Estimates for ideal, clean interfaces

Pm-3m HfRu(100) on P-3m1 ZrSe2(0001)
functional: ML-predicted r2SCAN+rVV10
remark: this method failed a lab check: work of separation
work per unit area to separate the interface into two free surfaces: 2.3 J/m^2

cubic CoSi2(111) deposited on tetragonal Ga2Te5(121)
functional: ML-predicted r2SCAN+rVV10
remark: this method failed a lab check: work of separation
work per unit area to separate the interface into two free surfaces: 1.2 J/m^2

cubic CoSi(100) deposited on hcp Lu(10-11)
functional: ML-predicted r2SCAN+rVV10
work per unit area to separate the interface into two free surfaces: 3.8 J/m^2

P63/mmc Hf(10-10) on Pnma ZrPtGe(101)
functional: ML-predicted r2SCAN+rVV10
work per unit area to separate the interface into two free surfaces: 4.1 J/m^2

NaCl-type ThGe(100) deposited on β′-NbRu(110)
functional: ML-predicted r2SCAN+rVV10
work per unit area to separate the interface into two free surfaces: 3.3 J/m^2

cubic Laves phase PrPt2(100) deposited on orthorhombic Pd7Se4(010)
functional: ML-predicted r2SCAN+rVV10
work per unit area to separate the interface into two free surfaces: 3 J/m^2

P21/c MoO2(100) on C2/m NbSb2(20-1)
functional: ML-predicted r2SCAN+rVV10
work per unit area to separate the interface into two free surfaces: 0.9 J/m^2

orthorhombic Mo2C(111) deposited on bcc Li(100)
functional: ML-predicted r2SCAN+rVV10
work per unit area to separate the interface into two free surfaces: 2.5 J/m^2

Fm-3m Co2MnSi(111) on P42/nmc Nb4O5(201)
functional: ML-predicted r2SCAN+rVV10
work per unit area to separate the interface into two free surfaces: 2.8 J/m^2

P63mc GaN(11-20) on P4/nmm CaHBr(001)
functional: ML-predicted r2SCAN+rVV10
work per unit area to separate the interface into two free surfaces: 0.6 J/m^2

Fm-3m ScS(100) on Cmc21 Cs2Se3(010)
functional: ML-predicted r2SCAN+rVV10
remark: this method failed a lab check: work of separation
work per unit area to separate the interface into two free surfaces: 0.7 J/m^2

cubic PbTe(110) deposited on half-Heusler ThNiSn(110)
functional: ML-predicted r2SCAN+rVV10
work per unit area to separate the interface into two free surfaces: 1.9 J/m^2

Cu3Au(111)–Ta2B(101) (CuAl2 structure) interface
functional: ML-predicted r2SCAN+rVV10
remark: this method has passed no lab check, and failed one on pairs that react
reversible work per unit area to separate the interface into two free surfaces: 4 J/m^2

hexagonal ZnO(11-20) deposited on α-SnWO4(010)
functional: ML-predicted r2SCAN+rVV10
work per unit area to separate the interface into two free surfaces: 0.8 J/m^2

tetragonal PdHg(110) deposited on hexagonal WC(11-20)
functional: ML-predicted r2SCAN+rVV10
work per unit area to separate the interface into two free surfaces: 2.6 J/m^2

cubic HfRu(100) deposited on orthorhombic Ca3AsN(100)
functional: ML-predicted r2SCAN+rVV10
remark: this method failed a lab check: work of separation
work per unit area to separate the interface into two free surfaces: 1.8 J/m^2